Machine-learning estimates, not calculations

3C-SiC, nearest-neighbor pair of a lithium interstitial and sulfur in place of one silicon atom; ML-predicted HSE06 (remark: shallow levels aren't counted); transition level for +2/+1 relative to the VBM 1.15 eV
WSe2 (P63/mmc), +2 state of the Nb interstitial, bulk 2H; ML-predicted HSE06; migration barrier 1.72 eV
rutile TiO2, complex of I in place of one O atom and a K_i interstitial; surrogate HSE06; binding energy (positive if they attract) (I_O(+3) + K_i(+1) → I_O–K_i(+4)) -0.09 eV
bixbyite In2O3, interstitially diffusing N, q = +1; surrogate HSE06; rate-limiting migration barrier 1.94 eV
α-Ge, first-neighbour pair formed by a single Cl interstitial and a vacancy left by a missing Ge atom; estimated HSE06; binding energy (positive if they attract) (Fermi level at the valence band's top) 1.9 eV
beta-Si3N4 (P63/m), single Nb atom replacing Si as a nearest neighbour of S at a site normally held by N; estimated HSE06; reaction energy gain for Nb_Si(0) + S_N(+1) → Nb_Si–S_N(+1) 0.61 eV
wurtzite GaN (P63mc), Mn_Ga-Mn_Ga pair; ML-HSE06 (remark: shallow levels aren't counted); +2/+1 ionization level above the VBM 0.47 eV
rutile GeO2, single O vacancy with substitutional Ag on the Ge site as its nearest neighbour; ML-HSE06 (remark: shallow levels aren't counted); (-1/-3) level measured from the valence band maximum 3.61 eV
monoclinic ZrO2 (P21/c), O on Zr's site next to Si on O's site; ML-HSE06; binding energy (attraction positive) for O_Zr(-4) + Si_O(-2) → O_Zr–Si_O(-6) 1.29 eV
SnO2, interstitially diffusing Hf in charge state +2, rutile; ML-predicted r2SCAN; migration energy 1.88 eV
beta-Ga2O3, Fe on the Ga sublattice next to Ag on the Ga sublattice; ML-estimated HSE06; binding energy in the neutral charge state 0.24 eV
cubic Sc2O3 (Ia-3), extra, interstitial Cl atom beside Si on the Sc site; ML-estimated HSE06; energy lowering upon pairing, Si_Sc(+1) + Cl_i(+2) → Si_Sc–Cl_i(+3) 0.36 eV
sinoite (Si2N2O), Al_Si-Ca_Si pair; surrogate HSE06; binding energy in the neutral charge state 1.15 eV
ZnSe (F-43m), Be atom at an interstitial site [+2], zinc-blende; ML-predicted r2SCAN; migration barrier 0.6 eV
polar orthorhombic HfO2, Al_Hf substitution next to substitutional Ca on the Hf sublattice; ML-predicted HSE06; binding energy of the complex formed via Al_Hf(0) + Ca_Hf(0) → Al_Hf–Ca_Hf(0) 1.23 eV
HfZrO4 (Pc), nearest-neighbour pair of C occupying one O site and the Se-on-O substitution, an ordered alloy; estimated HSE06 (remark: shallow levels aren't counted); CBM-referenced depth of ε(+6/+4) 3.01 eV
alpha-quartz SiO2 (P3221), vacancy of O next to interstitial Cu; estimated HSE06; binding energy of the complex formed via v_O(+2) + Cu_i(+1) → v_O–Cu_i(+3) -1.45 eV
Y2O3, P interstitial, q = +5, bixbyite; surrogate HSE06; migration enthalpy 2.94 eV
diamond, complex of a H atom at an interstitial site and an extra, interstitial Mn atom; surrogate HSE06; reaction energy gain for H_i(-1) + Mn_i(+1) → H_i–Mn_i(0) 3.49 eV
h-BN, C_N-P_B complex; estimated HSE06; binding energy (positive if they attract) (C_N(-1) + P_B(0) → C_N–P_B(-1)) 1.07 eV
ZnO, -2 state of the Si_Zn–V_Zn complex, wurtzite; ML-r2SCAN; diffusion barrier 1.81 eV
zinc-blende GaAs, I on As's site next to Te on As's site; estimated HSE06; binding energy in the neutral charge state -0.01 eV
MgO (Fm-3m), Al in place of one Mg atom paired with a Ba atom occupying a Mg site; ML-estimated HSE06; neutral binding energy 0.22 eV
Si-I, Cl substituting for Si and Sb on the Si sublattice side by side; estimated HSE06; equilibrium binding energy at the conduction band's bottom 1.23 eV
cubic InP (F-43m), extra, interstitial C atom beside a C_i interstitial; ML-HSE06; reaction energy gain for C_i(+1) + C_i(+1) → C_i–C_i(+2) 2.02 eV
In0.5Ga0.5As, with In and Ga in alternate (001) planes (the real alloy is mostly random), missing In atom beside Y on the In site; ML-predicted HSE06; binding energy (positive if they attract) (Y_In(0) + v_In(-2) → Y_In–v_In(-2)) 0.18 eV
InGaZnO4 (P2/m), Mg_Ga substitutional defect paired with Ge on the Ga sublattice at nearest-neighbour distance, an ordered alloy; ML-HSE06; binding energy (positive if they attract) (between neutral defects) 3.01 eV
wurtzite AlN (P63mc), Sr at a site normally held by Al paired with Ge substituting for Al at nearest-neighbour distance; surrogate HSE06; binding energy of the complex formed via Ge_Al(+1) + Sr_Al(0) → Ge_Al–Sr_Al(+1) 0.27 eV
wurtzite BeO, C_O-Zr_Be complex; ML-estimated HSE06; binding energy (positive if they attract) (C_O(+2) + Zr_Be(+2) → C_O–Zr_Be(+4)) -1.19 eV
Al2O3, interstitial Mo atoms carrying total charge +4, corundum; ML-predicted HSE06; migration energy 4.01 eV
fluorite CaF2, C atom occupying a F site next to a K_i interstitial; ML-predicted HSE06; binding energy (positive if they attract) (C_F(+3) + K_i(+1) → C_F–K_i(+4)) -0.63 eV
HfSiO4 (I41/amd), complex of a vacant hafnium site and a silicon vacancy; ML-estimated HSE06 (remark: shallow levels aren't counted); E_C − ε(0/-2) 5.37 eV